Surrogate-model predictions

ML-predicted r²SCAN+rVV10 predicts that the MgAg(100)/MgPd(110) interface has a work of separation per unit area of 1.96 J m-2.

ML-predicted r²SCAN+rVV10 gives R-3m SrSn2As2(0001) on I4/mmm NbPd3(101) a work of separation per unit area of 2.44 J m-2.

ML-predicted r²SCAN+rVV10 gives Pm-3m LaPd3(100) on P-3m1 Ba3MgNb2O9(10-12) (remark: this method failed a lab check: work of separation) a work of separation per unit area of 1.32 J m-2.

ML-predicted r²SCAN+rVV10 predicts that the dititanium nitride (111)/diyttrium carbide (0001) interface has a work of separation per unit area of 2.47 J m-2.

ML-predicted r²SCAN+rVV10 predicts that the YNi2(111)/niobium(110) interface has a work of separation per unit area of 3.22 J m-2.

ML-predicted r²SCAN+rVV10 gives Pm-3m VIr3(111) on I4/mmm Pa(110) a work of separation per unit area of 5.18 J m-2.

ML-predicted r²SCAN+rVV10 gives the scandium dodecaboride (110)/sodium(110) interface a work of separation per unit area of 1.73 J m-2.

ML-predicted r²SCAN+rVV10 gives the potassium antimonide (10-10)/hafnium disulfide (0001) interface a work of separation per unit area of 0.49 J m-2.